| compound | space group | method | n(589 nm) |
|---|---|---|---|
| Li3AgTe2 | Ibam | ML-r2SCAN shifted to the HSE06 gap | 2.64 |
| Li4I3Cl | F-43m | ML-r2SCAN shifted to the HSE06 gap | 1.77 |
| Li2AgAs | Pnma | ML-r2SCAN+rVV10 shifted to the HSE06 gap | 4.09 |
| Cd2Ca2BiSbTe | C2/c | ML-r2SCAN shifted to the HSE06 gap with spin–orbit coupling | 4.31 |
| C11H12BrNO3 | P-1 | ML-r2SCAN+rVV10 shifted to the HSE06 gap | 1.83 |
| KPtF3 | C2/m | ML-r2SCAN+rVV10 shifted to the HSE06 gap | 1.73 |
| Ba3Hf2MoO9 | C2/m | ML-r2SCAN+U shifted to the HSE06 gap | 2.24 |
| As3Cl2H23Si8Y | Cc | ML-r2SCAN+rVV10 shifted to the HSE06 gap | 1.96 |
| Ag15In5Se12Sr15Te18 | Cmmm | ML-r2SCAN+rVV10 shifted to the HSE06 gap | 3.09 |
| Ca2Cs6S3Se12Sn | P1 | ML-r2SCAN+rVV10 shifted to the HSE06 gap | 2.37 |
| Ba2LaO6Ta | Fm-3m | ML-r2SCAN shifted to the HSE06 gap | 2.05 |
| BeCl3CrH6P | Pc | ML-r2SCAN+rVV10 shifted to the HSE06 gap | 1.71 |
| O4TaW | Cmmm | ML-r2SCAN+U shifted to the HSE06 gap | 2.86 |
| Ca2PuSe4 | Cmmm | ML-r2SCAN shifted to the HSE06 gap | 2.69 |
| PdMnXeCl12 | Cc | ML-r2SCAN+rVV10 shifted to the HSE06 gap | 2.62 |
| Cs3F16K3Np2 | P1 | ML-r2SCAN shifted to the HSE06 gap | 1.52 |